Machine-learning estimates, not calculations

monoclinic Ga2O3, Na_Ga–Na_i center by ML-estimated HSE -> complex binding energy (energy released on pairing) for Fermi level at the host's own trapped hole's level 0.3 eV